Surrogate-model predictions

| Formula | Method | Remark | Result |
|---|---|---|---|
| MnPt(110) (P4/mmm) on RbTmO2(10-14) (R-3m) | ML-r2SCAN+rVV10 | this method failed a lab check: work of separation | ideal work of separation (W_sep) 1.17 J/m² |
| Y5Si3(10-10) (P63/mcm) on Cu(111) (Fm-3m) | ML-r2SCAN+rVV10 | - | ideal work of separation (W_sep) 2.93 J/m² |
| I4/m Ti5Te4(110) on P42/mnm SnO2(101) | ML-r2SCAN+rVV10 | this method failed a lab check: work of separation | ideal work of separation (W_sep) 1.58 J/m² |
| Ibam Ba2ZnBi2(010) on R-3m BaGeF6(01-12) | ML-r2SCAN+rVV10 | - | ideal work of separation (W_sep) 0.63 J/m² |
| LuMg(111) (Pm-3m) on K2S(111) (Fm-3m) | ML-r2SCAN+rVV10 | this method failed a lab check: work of separation | ideal work of separation (W_sep) 1.16 J/m² |
| interface between La(111) and matlockite-type LaOBr(001) | ML-r2SCAN+rVV10 | this method failed a lab check: a work of adhesion's change between two substrates | separation work 0.59 J/m² |
| Tl(10-10) (P63/mmc) on VB(111) (Cmcm) | ML-r2SCAN+rVV10 | - | ideal work of separation (W_sep) 1.62 J/m² |
| C2/m TiO(20-1) on C2/m BiSe2(100) | ML-r2SCAN+rVV10 | this method failed a lab check: work of separation | ideal work of separation (W_sep) 2.6 J/m² |